crystal; method; remark; result
LaScO₃/Sr₀.₅Pb₀.₅Zr₀.₅Ti₀.₅O₃ heterojunction, (001) orientation, at the in-plane lattice constant of KTa₀.₅Nb₀.₅O₃; an ML model of a dielectric-dependent hybrid + spin-orbit coupling; this method failed a lab check; VBO (LaScO₃ relative to Sr₀.₅Pb₀.₅Zr₀.₅Ti₀.₅O₃) -0.89 eV
K₀.₅Ag₀.₅NbO₃/La₀.₅Y₀.₅LuO₃ heterojunction, (001) orientation, at the in-plane lattice constant of KNbO₃; an ML model of a dielectric-dependent hybrid + spin-orbit coupling; this method failed a lab check; VBO (K₀.₅Ag₀.₅NbO₃ relative to La₀.₅Y₀.₅LuO₃) -0.10 eV
KTaO3/SrSnO3 on Ba0.5Pb0.5Zr0.5Ge0.5O3(001); an ML model of a dielectric-dependent hybrid + spin-orbit coupling; this method failed a lab check; VBO (KTaO₃ relative to SrSnO₃) 0.56 eV
La0.5Y0.5Al0.25Sc0.75O3/Sr0.5Pb0.5HfO3 on Sr0.5Pb0.5HfO3(001); an ML model of a dielectric-dependent hybrid + spin-orbit coupling; this method failed a lab check; VBO (La₀.₅Y₀.₅Al₀.₂₅Sc₀.₇₅O₃ relative to Sr₀.₅Pb₀.₅HfO₃) -0.70 eV
AgTa₀.₇₅Nb₀.₂₅O₃/SrTiO₃ heterojunction, (001) orientation, at the in-plane lattice constant of La₀.₅Y₀.₅Ga₀.₂₅Sc₀.₇₅O₃; an ML model of a dielectric-dependent hybrid + spin-orbit coupling; this method failed a lab check; VBO (AgTa₀.₇₅Nb₀.₂₅O₃ relative to SrTiO₃) 0.34 eV
β-Al₁.₅In₀.₅O₃/β-In₀.₂₅Ga₁.₇₅O₃ heterojunction, (010) orientation, at the in-plane lattice constant of β-Al₀.₇₅Ga₁.₂₅O₃; an ML model of a dielectric-dependent hybrid + spin-orbit coupling; this method failed a lab check; VBO (β-Al₁.₅In₀.₅O₃ relative to β-In₀.₂₅Ga₁.₇₅O₃) -0.19 eV
LaAl₀.₇₅Sc₀.₂₅O₃/LaAlO₃ heterojunction, (001) orientation, at the in-plane lattice constant of PrScO₃; an ML model of a dielectric-dependent hybrid + spin-orbit coupling; this method failed a lab check; VBO (LaAl₀.₇₅Sc₀.₂₅O₃ relative to LaAlO₃) -0.09 eV
PbSnO₃/Y₀.₅Bi₀.₅ScO₃ heterojunction, (001) orientation, at the in-plane lattice constant of PbSnO₃; an ML model of a dielectric-dependent hybrid + spin-orbit coupling; this method failed a lab check; VBO (PbSnO₃ relative to Y₀.₅Bi₀.₅ScO₃) -0.09 eV
Ba₀.₅Sr₀.₅Hf₀.₅Sn₀.₅O₃/CaZrO₃ heterojunction, (001) orientation, at the in-plane lattice constant of LaInO₃; an ML model of a dielectric-dependent hybrid + spin-orbit coupling; this method failed a lab check; VBO (Ba₀.₅Sr₀.₅Hf₀.₅Sn₀.₅O₃ relative to CaZrO₃) -0.18 eV
Ba₀.₅Sr₀.₅TiO₃/PbTiO₃ heterojunction, (001) orientation, at the in-plane lattice constant of KTa₀.₅Sb₀.₅O₃; an ML model of a dielectric-dependent hybrid + spin-orbit coupling; this method failed a lab check; VBO (Ba₀.₅Sr₀.₅TiO₃ relative to PbTiO₃) -0.85 eV
BaTiO₃/LaGaO₃ heterojunction, (001) orientation, at the in-plane lattice constant of SrTi₀.₂₅Ge₀.₇₅O₃; an ML model of a dielectric-dependent hybrid + spin-orbit coupling; this method failed a lab check; VBO (BaTiO₃ relative to LaGaO₃) 0.43 eV
β-Al1.5Ga0.5O3/β-Al0.75In0.25GaO3 on β-Al0.5In0.25Ga1.25O3(001); an ML model of a dielectric-dependent hybrid + spin-orbit coupling; this method failed a lab check; VBO (β-Al₁.₅Ga₀.₅O₃ relative to β-Al₀.₇₅In₀.₂₅GaO₃) -0.24 eV